## trigonal BaMg2As2 in P-3m1, trigonal, K_Ba center
ML-r2SCAN+rVV10 with HSE06 band edges results
remark: further charges may be stable
(-1/0) thermodynamic transition level below the conduction band edge: 1.68 eV